# ML estimates for known or invented materials

Crystal; Symmetry; System; Theory; Surface energy [J/m²]
BaSrPd2Bi2; Pnnm; (120) surface; ML-r²SCAN+rVV10; 0.79
ordered Sr1.2Ca1.8Y4(310) slab; I-43d; -; ML-r²SCAN+rVV10; 0.81
Zr2AlGe(102) slab; Amm2; -; ML-r2SCAN; 1.73
CsTbCdTe3(130) slab; Cmcm; -; ML-r²SCAN+rVV10; 0.38
Y3Cu2Ge3(023) slab; Cmcm; -; ML-r2SCAN; 1.22
ordered KIn0.75Al0.25P(001) slab; Pm; -; ML-r2SCAN; 0.30
Ca2PrCoHg4(001) slab; P-42m; -; ML-r2SCAN; 0.75
Ti2NbHgB4(20-21) slab; P-6m2; -; ML-r2SCAN; 2.45
ThFe2I4Cl2(31-2) slab; C2/m; -; ML-r²SCAN+rVV10; 0.15
LiCd2AlTe4(100) slab; I-4; -; ML-r2SCAN; 0.45
WRe4OsC3; P-6m2; (10-10) surface; ML-r2SCAN; 3.64
Cd9Ga4Se11(001) slab; Pmm2; -; ML-r²SCAN+rVV10; 0.49
C5H5BBrF4N(111) slab; C2/c; -; ML-r²SCAN+D4; 0.12
Sn3N(001) slab; P-4m2; -; ML-r2SCAN; 0.30
Sr3Cu2Ga4; C2/m; (100) surface; ML-r2SCAN; 0.81
BeCd3Al2As2S4(21-3) slab; Pm; -; ML-r2SCAN; 0.52
RuAl3(310) slab; Pm-3m; -; ML-r2SCAN; 1.20
Ta4GeW3; P63/mmc; (10-13) surface; ML-r2SCAN; 2.84
Cs2USb2Te9Pd3; P21/m; (120) surface; ML-r2SCAN; 0.22
Ba2Al5O9; P4/mmm; (100) surface; ML-PBEsol; 1.11
Ca2AgO2Cl; R-3m; (10-17) surface; ML-r²SCAN+rVV10; 0.74
Cr5Rh6Pd(103) slab; Immm; -; ML-r2SCAN; 2.32
Ta3Fe2(113) slab; Cmcm; -; ML-PBEsol; 2.82
InAm2Te4I; C2/m; (001) surface; ML-r2SCAN; 0.14